ML estimates for materials that may not exist.

When GaFeRe3Ir3W6 in Pm, no. 6 is calculated with ML-r²SCAN, the estimated band gap is 0.0 eV.